Throughout this document, values are a machine-learned model's estimates of what the named functional would produce, not calculations or measurements. Some random noise has been added.

For one Mn atom in an interstitial position placed at the amorphous Tm0.7Al0.3O0.91N0.39-on-SiGe3(001) interface (remark: an idealized interface; a learned potential made the glass), we find the surrogate r2SCAN interface segregation energy (referenced to the dopant inside the semiconductor, negative if the best interface site attracts it) to be -2.69 eV.
Going by surrogate r2SCAN, the dopant segregation energy (positive if the dopant prefers the semiconductor interior to every interface site) for interstitial Fe at the Ge(110) face beneath a layer of Mo (bcc) (remark: an idealized interface) should be -3.10 eV.
For the Ti_i defect at the interface between PdGe and Si(001) (remark: an idealized interface), the interface segregation energy (referenced to the dopant inside the semiconductor, negative if the best interface site attracts it) at the surrogate r2SCAN level of theory is about -1.76 eV.
Modelling an interstitial Mo atom sitting between the amorphous SiO1.22N0.52 film and the SiGe(001) surface (remark: an idealized interface; a learned potential made the glass) with surrogate r2SCAN, one finds that the interfacial dopant segregation energy is about -1.0 eV.
The surrogate r2SCAN number for the segregation energy (final minus initial energy as the dopant leaves the semiconductor interior for the best interface site) of Ti3Rh5 (relaxed from COD 1523696) on Si(111) with Ge at a site normally held by Si at the interface (remark: an idealized interface) is 0.0 eV.
